Estimates for ideal, clean interfaces

Crystal, Method, Remark, Work of separation [J/m²]
TaAs(103)/VB(010) stack, ML-estimated r2SCAN+rVV10, -, 3.66
Pm-3m LaZn(110) on P63/mmc MgMoN2(0001), ML-estimated r2SCAN+rVV10, this method failed a lab check: work of separation, 2.45
Na(100)/CrB(010) stack, ML-estimated r2SCAN+rVV10, -, 1.25
YAg(110)/trigonal SiO2(10-10) stack, ML-estimated r2SCAN+rVV10, this method failed a lab check: work of separation, 3.36
MgSiAs2(001)/InAs(100) stack, ML-estimated r2SCAN+rVV10, -, 2.67
Pbam Ru5Si3(100) on Pm-3m YPt3(100), ML-estimated r2SCAN+rVV10, -, 4.34
TiB(001)/LaYO3(110) stack, ML-estimated r2SCAN+rVV10, this method failed a lab check: work of separation, 2.38
Pm-3m CoGa(110) on Pm-3m SrTiO3(110), ML-estimated r2SCAN+rVV10, this method failed a lab check: work of separation, 1.04
I41/amd YSi2(001) on I-42m Cu2CdGeSe4(001), ML-estimated r2SCAN+rVV10, this method failed a lab check: work of separation, 1.23
Fe3Al(100)/LaYO3(001) stack, ML-estimated r2SCAN+rVV10, this method failed a lab check: work of separation, 1.64
PdGe(011)/Pt(100) stack, ML-estimated r2SCAN+rVV10, -, 3.59
Ta(110) on MoB(110) (α-MoB structure), ML-estimated r2SCAN+rVV10, "this method has passed no lab check, and failed one on pairs that react", 4.69
VTc(110)/Hf(10-10) stack, ML-estimated r2SCAN+rVV10, -, 4.64
Cs2SnCl6(100)/La2SiO5(100) stack, ML-estimated r2SCAN+rVV10, -, 0.35
PtIn2(110)/hexagonal C(0001) stack, ML-estimated r2SCAN+rVV10, -, 0.34
Mo2B(101)/CaCN2(01-12) stack, ML-estimated r2SCAN+rVV10, this method failed a lab check: work of separation, 1.51
HfSi2(001)/Ni2Si(001) stack, ML-estimated r2SCAN+rVV10, -, 3.83
TaN(10-11) [P-6m2]/YMg(100) stack, ML-estimated r2SCAN+rVV10, -, 3.2
Nb(100)/HgIn(01-12) stack, ML-estimated r2SCAN+rVV10, -, 2.62
TiSi2(001) [Cmcm]/Th(110) stack, ML-estimated r2SCAN+rVV10, -, 2.69
Fm-3m ThN(111) on F-43m AlSb(100), ML-estimated r2SCAN+rVV10, this method failed a lab check: work of separation, 2.2
Mg(0001)/CaTiO3(010) stack, ML-estimated r2SCAN+rVV10, this method failed a lab check: work of separation, 1.18
TaS2(0001)/K(111) stack, ML-estimated r2SCAN+rVV10, -, 1.5
Y2C3(100)/TiAlN2(110) [rock salt (100)] stack, ML-estimated r2SCAN+rVV10, -, 1.38
Pnma Sr2Sn(100) on F-43m BeSe(110), ML-estimated r2SCAN+rVV10, -, 0.64
Ca(111)/LaGaO3(010) stack, ML-estimated r2SCAN+rVV10, this method failed a lab check: a work of adhesion's change between two substrates, 3.34
Rh(111) on Al-ended AlB2(0001) (aluminium diboride structure), ML-estimated r2SCAN+rVV10, "this method has passed no lab check, and failed one on pairs that react", 5.14
P63/mmc Pt2B(0001) on Fd-3m Si(111), ML-estimated r2SCAN+rVV10, this method failed a lab check: work of separation, 3.52
Pd4Se(110)/BaMg2Sb2(10-11) stack, ML-estimated r2SCAN+rVV10, this method failed a lab check: work of separation, 2.08
P63/mmc Ti2GaC(0001) on Fm-3m SrS(100), ML-estimated r2SCAN+rVV10, this method failed a lab check: work of separation, 1.31
Pm-3m Ti3InN(110) on Fm-3m PbTe(110), ML-estimated r2SCAN+rVV10, this method failed a lab check: work of separation, 1.9
Pt6Si5(001)/MnSb(10-11) stack, ML-estimated r2SCAN+rVV10, -, 2.43